{"formula": "Cd2Nb2O7", "sg": "I212121", "xc": "ML-r2SCAN", "effective mass of a hole (m*_h) [m_0]": 3.4}
{"formula": "La3Tm2ZnIn2Re4", "sg": "P31m", "case": "(0001) surface", "xc": "ML-r2SCAN", "work function Φ [eV]": 2.79}
{"formula": "amorphous In63Ti29Si8 oxide", "xc": "ML-r2SCAN+rVV10", "remark": "a learned potential made the glass", "energy of formation from the elements [eV atom⁻¹]": -2.39}
{"formula": "Na2Te(110) (Fm-3m)/Ho2O3(100) (Ia-3)", "xc": "ML-r2SCAN+rVV10 with HSE06 band edges", "remark": "4f levels left out", "VBM of the film relative to the substrate [eV]": 2.02}
{"formula": "LaBiO2I2(201) slab", "sg": "Pmma, no. 51", "xc": "ML-r2SCAN", "ionisation energy [eV]": 6.08}
{"formula": "La8P3S5", "sg": "R-3m, no. 166", "xc": "ML-r2SCAN+rVV10", "plasma energy [eV]": 4.27}
{"formula": "Ti5Si3(10-10) (P63/mcm) deposited on InGaN2(100) (Pmc21) [wurtzite (11-20)]", "xc": "ML-r2SCAN+rVV10", "remark": "this method failed a lab check", "separation work [J/m^2]": 3.65}
{"formula": "In0.5Ga0.5As0.5625P0.4375–Ge0.125Si0.875 heterointerface, pseudomorphic on GaAs(110)", "xc": "ML-HSE06 + spin-orbit coupling", "remark": "this method failed a lab check", "CBM of the second layer relative to the first layer [eV]": -0.24}
{"formula": "Na2ZnBr4", "sg": "P21", "xc": "ML-HSE06", "predicted E_gap [eV]": 4.96}
{"formula": "LuWN2", "sg": "P63/mmc", "case": "(0001) surface", "xc": "ML-r2SCAN", "work function Φ [eV]": 3.47}
{"formula": "a-Ge0.33Sb0.06Se0.27S0.34", "xc": "ML-r2SCAN+rVV10", "remark": "a learned potential made the glass", "gravimetric density [g/cm³]": 3.80}
{"formula": "Ca3Se2S2", "sg": "Ima2", "xc": "ML-r2SCAN", "predicted E_gap [eV]": 1.42}